Learned estimates of DFT results:

| Formula | Space group | System | Method | Ionization potential [eV] |
|---|---|---|---|---|
| trigonal BaMg2O3(0001) surface | P-3m1, #164 | - | ML-r²SCAN | 2.36 |
| orthorhombic CaSnF6(001) surface | Pmmn, #59 | - | ML-r2SCAN+rVV10 | 10.05 |
| hexagonal W2SeS3(21-30) surface | P6_3/mmc, #194 | - | ML-r²SCAN | 5.08 |
| orthorhombic LiAgSc2S4(100) surface | Imma, #74 | - | ML-r2SCAN+rVV10 | 5.48 |
| SrCaCu(PO4)2 | Amm2 | (100) surface | ML-r²SCAN | 6.14 |
| MgCuO2 | P4/mmm | (113) surface | ML-r2SCAN+U | 5.02 |
| LiInO2 | I41/amd | (001) surface | ML-r²SCAN | 5.29 |
| cubic Sr2FeTaS6(100) surface | Fm-3m, #225 | - | ML-r2SCAN+U | 5.38 |